Machine-learning estimates for possibly hypothetical materials (not simulated directly).

Calculations on CeH₂CSN (P6₃/mmc, no. 194) with ML-r²SCAN+rVV10 yield a shear modulus μ of 23.2 GPa.
With ML-DFT-r2SCAN, we obtain for Sr₂Co₂GaC (Immm, no. 71) a plasma frequency ω_p of 2.38 eV.
Calculations on AcW₄Mo₂N₉ (Cm, no. 8) with ML-DFT-r2SCAN yield an E_form of -0.73 eV atom⁻¹.
Calculations on bilayer AlS with ML-r²SCAN+rVV10 (remark: this method failed a lab check) yield a separation work of 0.225 J/m2.
With ML-DFT-r2SCAN, we obtain for V₆AuGa (C2/m, no. 12) an estimated electronic band gap of 0.00 eV.
With ML-DFT-r2SCAN, we obtain for PbSn₂O₆ (P4₂/mnm, no. 136) a static dielectric constant of 13.3.
Calculations on RhPTe (P2₁3, no. 198) with ML-r²SCAN and r²SCAN+rVV10 yield a high-frequency dielectric constant of 20.0.
With ML-DFT-r2SCAN, we obtain for Sr₇Al₁₀ (R3̄m, no. 166) a bulk modulus of 39.4 GPa.
Calculations on a neutral Ni vacancy defect in Nd₃Ni₂Al₅ (P4/mbm, no. 127) (Ni-rich conditions) with ML-DFT-r2SCAN yield an E_form of 1.69 eV.
With ML-DFT-r2SCAN, we obtain for LaNiCuGaSn (P4/nmm, no. 129) a plasma frequency ω_p of 4.47 eV.
With ML-DFT-r2SCAN, we obtain for Mg2MnNb2O8 (P2) a shear modulus μ of 66 GPa.
With ML-DFT-r2SCAN, we obtain for a neutral Sn vacancy defect in PtSn₄ (Ccce, no. 68) (Sn-rich conditions) an E_form of 0.68 eV.
Calculations on the (100) surface of zinc metatitanate (ZnTiO₃) (I4/mcm, no. 140) with ML-DFT-r2SCAN yield an ionisation energy of 6.97 eV.
Calculations on the Al₀.₆Ge₀.₄O₁.₃/GaN heterojunction with ML-r²SCAN with hybrid band edges (remark: a learned potential made the glass; this method failed a lab check) yield a CBO (barrier for electrons) of 1.83 eV.
With ML-r²SCAN with HSE06's shift, we obtain for amorphous Ge25Mg48Te27 (remark: a learned potential made the glass; this method failed a lab check) an estimated band gap energy by the Tauc method of 1.50 eV.
Calculations on a neutral O vacancy defect in nickel molybdate (NiMoO₄) (C2/m, no. 12) (O-rich conditions) with ML-r²SCAN+U yield an E_form of 4.18 eV.
With ML-DFT-r2SCAN, we obtain for Mg₇InCoAu₄ (P4₂/mmc, no. 131) a plasma frequency ω_p of 4.86 eV.
Calculations on the (010) surface of Be4H30C6I6Br4N5 (P-1) with ML-DFT-r2SCAN yield an ionisation energy of 5.55 eV.
Calculations on the BaSO₄(100) (baryte type)/La(111) interface with ML-r²SCAN+rVV10 (remark: this method failed a lab check) yield a work of interfacial separation per unit area of 0.82 J/m2.
With ML-r²SCAN, quasi-harmonic to first order, we obtain for TaFe2Co2B2 (P2/c) a r2SCAN-calculated average linear thermal expansivity at T = 300 K of 7.5 ppm/°C.
Calculations on a-SiO₂/(La,Zr)O_x/a-HfO₂ (interlayer with La:Zr = 50:50 and 10.9×10¹⁴ cations cm⁻²) with ML-DFT-r2SCAN (remark: a learned potential made the glass; this method failed a lab check; the HfO2 is largely crystalline) yield a threshold voltage shift of -0.400 V.
Calculations on the junction between YGaO₃ and PbTi₀.₅Ge₀.₅O₃ on LaGa₀.₅Sc₀.₅O₃(001) with an ML model of a dielectric-dependent hybrid+SOC (remark: this method failed a lab check) yield a conduction band step from YGaO₃ to PbTi₀.₅Ge₀.₅O₃ of -1.47 eV.
Calculations on BeSiO₃ (P1̄, no. 2) with ML-DFT-r2SCAN (remark: without LO-TO splitting) yield a highest phonon wavenumber at q = 0 (without LO–TO splitting) of 1148 cm-1.
With ML-r²SCAN+rVV10, we obtain for Rb₃AcY₂S₆ (C2/m, no. 12) an E_form of -2.17 eV atom⁻¹.
With ML-r²SCAN+rVV10, we obtain for LiCd2GaTe4 (I-42m) a hole effective mass of 0.62 mₑ.
With ML-DFT-r2SCAN, we obtain for HoRh₃B₂ (P6/mmm, no. 191) a ρ(300 K) of 33.2 uOhm cm.
With an ML model of the study of a defect (r²SCAN, against HSE06's band edges, with one trapped carrier's self-interaction removed), we obtain for interstitial F in KInS2 (Pna21) (remark: further charges may be stable) an E_f(defect) at E_F = (E_V + E_C)/2 for the most favorable chemical potentials of 0.88 eV.
Calculations on Si–Ti–Sc–O–N glass (16.6 at.% Si, 11.2 at.% Ti, 10.8 at.% Sc, 40.5 at.% O and 20.9 at.% N) with ML-DFT-r2SCAN (remark: a learned potential made the glass) yield an energy of formation per atom of -2.46 eV atom⁻¹.
With ML-DFT-r2SCAN, we obtain for barium bromate (Ba(BrO₃)₂) (Fdd2, no. 43) a static dielectric constant of 7.3.
Calculations on TiZn16 (Cmcm) with ML-r²SCAN, from the Fermi surface yield a mean plasma frequency of 3.84 eV.
With ML-DFT-r2SCAN, we obtain for ZrAlCu₃Pd (P1, no. 1) a bulk modulus of 153 GPa.
With ML-r²SCAN on a learned potential's paths, we obtain for Se migration by the interstitial mechanism in BiSe (R-3m) (path: the easiest) a migration barrier E_m of 0.40 eV.